Machine-learning estimates, not calculations

PdSb2(100) (Pa-3)/HfMo2(111) (Fd-3m) stack
functional: ML-estimated r2SCAN+rVV10
interfacial work of separation: 3.34 J/m2

Pbam Y4C5(110) on Immm Nb3B4(001)
functional: ML-estimated r2SCAN+rVV10
interfacial work of separation: 2.87 J/m2

P6/mmm NbB2(10-11) on P63/mmc Mg(10-10)
functional: ML-estimated r2SCAN+rVV10
interfacial work of separation: 1.96 J/m2

P63/mmc PdTe(0001) on Pm-3m TbHg(110)
functional: ML-estimated r2SCAN+rVV10
interfacial work of separation: 2.4 J/m2

Tl(0001)–RuO2(100) (rutile structure) interface
functional: ML-estimated r2SCAN+rVV10
remark: this method has passed no lab check, and failed one on pairs that react
interfacial work of separation: 1.15 J/m2

Cu(001)–NbB(010) (CrB structure) interface
functional: ML-estimated r2SCAN+rVV10
remark: this method has passed no lab check, and failed one on pairs that react
interfacial work of separation: 3.61 J/m2

SrPd2(111) (Fd-3m)/ScCl3(0001) (R-3) stack
functional: ML-estimated r2SCAN+rVV10
remark: this method failed a lab check: work of separation
interfacial work of separation: 0.53 J/m2

P4/mmm CuAu(110) on P63/mmc PtSb(10-11)
functional: ML-estimated r2SCAN+rVV10
interfacial work of separation: 2.24 J/m2

ErAs(100) (Fm-3m)/ZrRu(111) (Pm-3m) stack
functional: ML-estimated r2SCAN+rVV10
interfacial work of separation: 2.66 J/m2

LaRh(001) (Cmcm)/CaTiO3(010) (Pnma) stack
functional: ML-estimated r2SCAN+rVV10
remark: this method failed a lab check: work of separation
interfacial work of separation: 1.84 J/m2

ZnS(100) (F-43m)/C(100) (Fd-3m) stack
functional: ML-estimated r2SCAN+rVV10
interfacial work of separation: 3.37 J/m2

Ag2O3(110) (Fdd2)/CaSnO3(10-14) (R-3) stack
functional: ML-estimated r2SCAN+rVV10
interfacial work of separation: 1.61 J/m2

Nb2B3(010) (Cmcm)/LaAlO3(110) (Pm-3m) stack
functional: ML-estimated r2SCAN+rVV10
remark: this method failed a lab check: work of separation
interfacial work of separation: 2.11 J/m2

Immm V3B4(110) on Cmcm SrSn(010)
functional: ML-estimated r2SCAN+rVV10
interfacial work of separation: 1.52 J/m2

Lu(0001) (P63/mmc)/FePd(001) (P4/mmm) stack
functional: ML-estimated r2SCAN+rVV10
interfacial work of separation: 4.07 J/m2

I4/mcm Ta5Si3(110) on Fm-3m Cs2TeCl6(100)
functional: ML-estimated r2SCAN+rVV10
remark: this method failed a lab check: work of separation
interfacial work of separation: 0.7 J/m2

P42/mnm RuO2(100) on Cmcm Y3Ge4(001)
functional: ML-estimated r2SCAN+rVV10
interfacial work of separation: 3.12 J/m2

Cd(0001) on LaGaO3(120) (orthorhombic perovskite structure)
functional: ML-estimated r2SCAN+rVV10
remark: this method failed a lab check: a work of adhesion's change between two substrates
interfacial work of separation: 0.6 J/m2

PrCd(110) (Pm-3m)/HfSe3(001) (P21/m) stack
functional: ML-estimated r2SCAN+rVV10
remark: this method failed a lab check: work of separation
interfacial work of separation: 1.95 J/m2

BaTiO3(210) (P4mm)/SnSe(111) (Cmcm) stack
functional: ML-estimated r2SCAN+rVV10
interfacial work of separation: 0.91 J/m2

P-31m Ta2N(0001) on Pbcn Mo2C(010)
functional: ML-estimated r2SCAN+rVV10
interfacial work of separation: 5.69 J/m2

P63/mmc CuS(0001) on P63/mmc La(0001)
functional: ML-estimated r2SCAN+rVV10
interfacial work of separation: 4.36 J/m2

CuZn(110) on Ta2C(01−11) (anti-CdI2 structure)
functional: ML-estimated r2SCAN+rVV10
remark: this method has passed no lab check, and failed one on pairs that react
interfacial work of separation: 3.05 J/m2

ZnO2H2(001) (P212121)/GeF2(101) (P212121) stack
functional: ML-estimated r2SCAN+rVV10
interfacial work of separation: 0.73 J/m2